# Surrogate-model predictions for possibly hypothetical materials (not calculations)

ML-r²SCAN+rVV10 gives Cmcm CaAg(001) on R-3m KSmS2(10-14) (remark: this method failed a lab check) a work of separation of 0.73 J/m².
ML-HSE06 predicts that PbOF₃ [P2₁2₁2₁] has a predicted band gap of 2.86 eV.